Surrogate-model predictions

* 4H-SiC, Cr-Ti pair (Cr_i–Ti_Si): ML-estimated HSE06 (remark: shallow levels aren't counted) (+/2+) charge transition level above the VBM 0.95 eV